# Machine-learning estimates

Task: estimate the ML-r2SCAN+rVV10 result for zinc(0001) deposited on TiO2-ended barium titanate (001) (cubic perovskite structure) (remark: this method failed a lab check).
Answer: work of separation 0.8 J/m²

Q: What does ML-r2SCAN+rVV10 give for tantalum(110) deposited on B-ended dimolybdenum boride (001) (CuAl2 structure) (remark: this method failed a lab check)?
A: The work of separation is 5.5 J/m².

Task: estimate the ML-r2SCAN+rVV10 result for Ni(001) on Pt2Si(100) (ThH2 structure) (remark: this method failed a lab check).
Answer: work of separation 3.9 J/m²

Task: estimate the ML-r2SCAN+rVV10 result for cobalt aluminide (110) deposited on silica(110) (rutile structure) (remark: this method failed a lab check).
Answer: work of separation 1.1 J/m²

Q: What does ML-r2SCAN+rVV10 give for nickel monoaluminide (110) deposited on Ti-ended pentatitanium trisilicide (0001) (Mn5Si3 structure) (remark: this method failed a lab check)?
A: The work of separation is 3.0 J/m².

Task: estimate the ML-r2SCAN+rVV10 result for tin(100) deposited on lead(II) oxide (001) (litharge structure) (remark: this method failed a lab check).
Answer: work of separation 0.4 J/m²

Task: estimate the ML-r2SCAN+rVV10 result for antimony(0001) deposited on Ti-ended titanium aluminum carbide 312 (0001) (312 MAX structure) (remark: this method failed a lab check).
Answer: work of separation 2.1 J/m²

Task: estimate the ML-r2SCAN+rVV10 result for nickel(001) deposited on lithium oxide (110) (antifluorite structure) (remark: this method failed a lab check).
Answer: work of separation 1.5 J/m²

Q: What does ML-r2SCAN+rVV10 give for antimony(0001) deposited on cobalt disilicide (110) (fluorite structure) (remark: this method failed a lab check)?
A: The work of separation is 1.2 J/m².

Q: What does ML-r2SCAN+rVV10 give for nickel monoaluminide (110) deposited on titanium dioxide (110) (rutile structure) (remark: this method failed a lab check)?
A: The work of separation is 1.2 J/m².

Task: estimate the ML-r2SCAN+rVV10 result for sodium(110) deposited on Ti-ended titanium diboride (0001) (aluminium diboride structure) (remark: this method failed a lab check).
Answer: work of separation 1.4 J/m²

Q: What does ML-r2SCAN+rVV10 give for CuZn(110) deposited on B-ended tantalum diboride (0001) (aluminium diboride structure) (remark: this method failed a lab check)?
A: The work of separation is 2.8 J/m².

Task: estimate the ML-r2SCAN+rVV10 result for ruthenium aluminide (110) deposited on Ti-ended titanium aluminum carbide 312 (0001) (312 MAX structure) (remark: this method failed a lab check).
Answer: work of separation 5.0 J/m²

Q: What does ML-r2SCAN+rVV10 give for Os(0001) on Ni2Si(101) (Co2Si structure) (remark: this method failed a lab check)?
A: The work of separation is 4.7 J/m².

Task: estimate the ML-r2SCAN+rVV10 result for Mo(110) on CaMoO4(112) (scheelite structure) (remark: this method failed a lab check).
Answer: work of separation 1.5 J/m²

Q: What does ML-r2SCAN+rVV10 give for Ga(010) on LaInO3(001) (orthorhombic perovskite structure) (remark: this method failed a lab check)?
A: The work of separation is 1.4 J/m².